Approximate values from a learned model for materials that may not exist (not simulated directly):

Calculations on Na2(H6TeO6)(SO4) (Cc, monoclinic) with ML-HSE (remark: without LO-TO splitting) yield a highest Γ-point phonon frequency of 3626 cm^-1.

With ML-r²SCAN+U, we obtain for Ba3Cr2WO9 (Pmc21, orthorhombic) (remark: without LO-TO splitting) a highest Γ-point phonon frequency of 814 cm^-1.

Calculations on Mg3Hg9Se8S4 (P31, trigonal) with ML-r²SCAN+rVV10 (remark: without LO-TO splitting) yield a highest Γ-point phonon frequency of 351 cm^-1.

Calculations on Zn2NiGeO6 (C2/c, monoclinic) with ML-r²SCAN+U (remark: without LO-TO splitting) yield a highest Γ-point phonon frequency of 741 cm^-1.